compound  theory  remark  result
Ga₀.₉₃₇₅Al₀.₀₆₂₅Sb/MgTe₀.₆₂₅S₀.₃₇₅ interface, (001) orientation, at the in-plane lattice constant of GaSb  ML-HSE06+SOC  this method failed a lab check  conduction band step from Al₀.₀₆₂₅Ga₀.₉₃₇₅Sb to MgS₀.₃₇₅Te₀.₆₂₅ 0.53 eV
In0.125Al0.875N/In0.3125Al0.25Ga0.4375N on Al0.1875Ga0.8125N(0001)  ML-HSE06+SOC  this method failed a lab check  conduction band step from In₀.₁₂₅Al₀.₈₇₅N to In₀.₃₁₂₅Al₀.₂₅Ga₀.₄₃₇₅N -1.19 eV
InP₀.₅As₀.₅/Ga₀.₅Al₀.₅Sb interface, (001) orientation, at the in-plane lattice constant of InP  ML-HSE06+SOC  this method failed a lab check  conduction band step from InAs₀.₅P₀.₅ to Al₀.₅Ga₀.₅Sb 0.82 eV
Ga₀.₃₁₂₅In₀.₆₈₇₅P/Al₀.₀₆₂₅In₀.₉₃₇₅As interface, (001) orientation, at the in-plane lattice constant of InP  ML-HSE06+SOC  this method failed a lab check  conduction band step from In₀.₆₈₇₅Ga₀.₃₁₂₅P to In₀.₉₃₇₅Al₀.₀₆₂₅As -0.46 eV
Ge/InP interface, (001) orientation, at the in-plane lattice constant of GaAs  ML-HSE06+SOC  this method failed a lab check  conduction band step from Ge to InP -0.08 eV
Ge₀.₂₅Si₀.₇₅/Si₀.₀₃₁₂₅Ge₀.₈₄₃₇₅Sn₀.₁₂₅ interface, (001) orientation, at the in-plane lattice constant of Si  ML-HSE06+SOC  this method failed a lab check  conduction band step from Si₀.₇₅Ge₀.₂₅ to Si₀.₀₃₁₂₅Ge₀.₈₄₃₇₅Sn₀.₁₂₅ 0.16 eV
GaAs0.6875P0.3125/Al0.5Ga0.5As on GaAs(001)  ML-HSE06+SOC  this method failed a lab check  conduction band step from GaAs₀.₆₈₇₅P₀.₃₁₂₅ to Al₀.₅Ga₀.₅As 0.19 eV
GaAs/AlSb₀.₁₂₅P₀.₈₇₅ interface, (001) orientation, at the in-plane lattice constant of Si₀.₆₅₆₂₅Ge₀.₃₄₃₇₅  ML-HSE06+SOC  this method failed a lab check  conduction band step from GaAs to AlP₀.₈₇₅Sb₀.₁₂₅ -0.37 eV
Ga₀.₀₆₂₅In₀.₉₃₇₅As/InSb₀.₅As₀.₅ interface, (001) orientation, at the in-plane lattice constant of GaAs₀.₃₇₅Sb₀.₆₂₅  ML-HSE06+SOC  this method failed a lab check  conduction band step from In₀.₉₃₇₅Ga₀.₀₆₂₅As to InAs₀.₅Sb₀.₅ 0.31 eV
GaAs/Cd₀.₆₂₅Zn₀.₃₇₅S interface, (001) orientation, at the in-plane lattice constant of InAs  ML-HSE06+SOC  this method failed a lab check  conduction band step from GaAs to Zn₀.₃₇₅Cd₀.₆₂₅S 0.22 eV
Zn₀.₆₈₇₅Cd₀.₃₁₂₅Se₀.₈₁₂₅Te₀.₁₈₇₅/In₀.₄₃₇₅Al₀.₄₃₇₅Ga₀.₁₂₅As interface, (001) orientation, at the in-plane lattice constant of InP  ML-HSE06+SOC  this method failed a lab check  conduction band step from Zn₀.₆₈₇₅Cd₀.₃₁₂₅Se₀.₈₁₂₅Te₀.₁₈₇₅ to In₀.₄₃₇₅Al₀.₄₃₇₅Ga₀.₁₂₅As 0.05 eV
GaN/In₀.₀₆₂₅Al₀.₆₂₅Ga₀.₃₁₂₅N interface, (101̄0) orientation, at the in-plane lattice constant of AlN  ML-HSE06+SOC  this method failed a lab check  conduction band step from GaN to In₀.₀₆₂₅Al₀.₆₂₅Ga₀.₃₁₂₅N 0.44 eV
In₀.₅₆₂₅Al₀.₄₃₇₅As₀.₄₃₇₅P₀.₅₆₂₅/AlSb₀.₉₃₇₅As₀.₀₆₂₅ interface, (001) orientation, at the in-plane lattice constant of Cd₀.₁₂₅Mg₀.₈₇₅Se  ML-HSE06+SOC  this method failed a lab check  conduction band step from In₀.₅₆₂₅Al₀.₄₃₇₅As₀.₄₃₇₅P₀.₅₆₂₅ to AlAs₀.₀₆₂₅Sb₀.₉₃₇₅ 0.32 eV
Al₀.₅Ga₀.₅As₀.₂₅Sb₀.₇₅/InP interface, (110) orientation, at the in-plane lattice constant of InP  ML-HSE06+SOC  this method failed a lab check  conduction band step from Al₀.₅Ga₀.₅As₀.₂₅Sb₀.₇₅ to InP -0.56 eV
In0.1875Al0.8125N/Al0.875Ga0.125N on AlN(10−10)  ML-HSE06+SOC  this method failed a lab check  conduction band step from In₀.₁₈₇₅Al₀.₈₁₂₅N to Al₀.₈₇₅Ga₀.₁₂₅N 0.90 eV
Ga₀.₈₇₅In₀.₁₂₅P/GaP₀.₈₇₅As₀.₁₂₅ interface, (001) orientation, at the in-plane lattice constant of Al₀.₅₆₂₅Ga₀.₄₃₇₅P  ML-HSE06+SOC  this method failed a lab check  conduction band step from In₀.₁₂₅Ga₀.₈₇₅P to GaAs₀.₁₂₅P₀.₈₇₅ 0.02 eV
Ga₀.₈₁₂₅Al₀.₁₈₇₅N/In₀.₀₆₂₅Al₀.₈₁₂₅Ga₀.₁₂₅N interface, (0001) orientation, at the in-plane lattice constant of AlN  ML-HSE06+SOC  this method failed a lab check  conduction band step from Al₀.₁₈₇₅Ga₀.₈₁₂₅N to In₀.₀₆₂₅Al₀.₈₁₂₅Ga₀.₁₂₅N 0.56 eV
Mg₀.₆₂₅Hg₀.₃₇₅Se/AlSb₀.₃₁₂₅As₀.₆₈₇₅ interface, (001) orientation, at the in-plane lattice constant of GaAs  ML-HSE06+SOC  this method failed a lab check  conduction band step from Hg₀.₃₇₅Mg₀.₆₂₅Se to AlAs₀.₆₈₇₅Sb₀.₃₁₂₅ 0.70 eV
MgS/AlP₀.₄₃₇₅As₀.₅₆₂₅ interface, (110) orientation, at the in-plane lattice constant of GaAs  ML-HSE06+SOC  this method failed a lab check  conduction band step from MgS to AlAs₀.₅₆₂₅P₀.₄₃₇₅ -0.35 eV
Hg₀.₀₆₂₅Zn₀.₁₈₇₅Mg₀.₇₅S₀.₆₂₅Te₀.₃₇₅/In₀.₅₆₂₅Ga₀.₄₃₇₅As₀.₈₁₂₅Sb₀.₁₈₇₅ interface, (001) orientation, at the in-plane lattice constant of InP  ML-HSE06+SOC  this method failed a lab check  conduction band step from Hg₀.₀₆₂₅Zn₀.₁₈₇₅Mg₀.₇₅S₀.₆₂₅Te₀.₃₇₅ to In₀.₅₆₂₅Ga₀.₄₃₇₅As₀.₈₁₂₅Sb₀.₁₈₇₅ -0.87 eV
Cd₀.₅₆₂₅Zn₀.₄₃₇₅S/Al₀.₆₈₇₅In₀.₃₁₂₅P interface, (001) orientation, at the in-plane lattice constant of HgSe  ML-HSE06+SOC  this method failed a lab check  conduction band step from Zn₀.₄₃₇₅Cd₀.₅₆₂₅S to In₀.₃₁₂₅Al₀.₆₈₇₅P 0.28 eV
Al₀.₁₂₅Ga₀.₈₇₅As₀.₅₆₂₅Sb₀.₄₃₇₅/In₀.₂₅Ga₀.₇₅As₀.₅₆₂₅P₀.₄₃₇₅ interface, (001) orientation, at the in-plane lattice constant of GaAs  ML-HSE06+SOC  this method failed a lab check  conduction band step from Al₀.₁₂₅Ga₀.₈₇₅As₀.₅₆₂₅Sb₀.₄₃₇₅ to In₀.₂₅Ga₀.₇₅As₀.₅₆₂₅P₀.₄₃₇₅ -0.22 eV
In0.3125Al0.125Ga0.5625P0.4375Sb0.5625/In0.25Ga0.75P0.375Sb0.625 on InAs0.4375P0.5625(110)  ML-HSE06+SOC  this method failed a lab check  conduction band step from In₀.₃₁₂₅Al₀.₁₂₅Ga₀.₅₆₂₅P₀.₄₃₇₅Sb₀.₅₆₂₅ to In₀.₂₅Ga₀.₇₅P₀.₃₇₅Sb₀.₆₂₅ -0.11 eV
In0.5Ga0.5P/Al0.1875Ga0.8125As on InAs(110)  ML-HSE06+SOC  this method failed a lab check  conduction band step from In₀.₅Ga₀.₅P to Al₀.₁₈₇₅Ga₀.₈₁₂₅As -0.13 eV